Output of a DFT surrogate for real and hypothetical materials.

We ran ML-r2SCAN+rVV10 on amorphous Si50La21Fe18Sr11 oxide (remark: a learned potential made the glass) and found that its density is 4.02 g/cm³.

We ran ML-r2SCAN+rVV10 with HSE06 band edges on Pnma LaAsTe(101) on R-3c Al2O3(01-12) and found that its valence offset (film less substrate) is 4.28 eV.

When Th5As4Se (Immm) is calculated with ML-HSE06, the estimated band gap is 0.00 eV.

We ran ML-HSE06 + spin-orbit coupling on a ZnTe/Cd0.3125Mg0.6875Se heterostructure on Hg0.0625Zn0.9375Te(001) (remark: this method failed a lab check) and found that its hole barrier from the first layer into the second is 1.31 eV.

When Ba2Ti10B16Pd5Pb3 (Imma) is calculated with ML-r²SCAN, the bulk modulus is 112 GPa.

When a neutral tellurium vacancy (V_{Te}) in Sc5B4Te (Immm) (Te-rich) is calculated with ML-r²SCAN, the formation energy is 3.00 eV.

We ran ML-HSE06 on K7Sr4Pa4InSe16 (P-1) and found that its estimated band gap is 1.55 eV.

When Mg4TiRh5 (P4/mbm) is calculated with ML-r²SCAN, the formation energy is -0.61 eV per atom.

When BL LuTeBr is calculated with ML-r2SCAN+rVV10 (remark: this method failed a lab check), the work of separation is 0.225 J/m².

When CoSi2(110)/MoSe2 monolayer is calculated with ML-r2SCAN+rVV10, the unrelaxed work of separation is 0.66 J/m².

When ZnIn3AsS4 (R3m) is calculated with ML-r2SCAN+rVV10, the bulk modulus is 42.4 GPa.

When the manganese indium fluoride Mn3InF7 (P2_1) is calculated with ML-r2SCAN+rVV10, the bulk modulus is 50.6 GPa.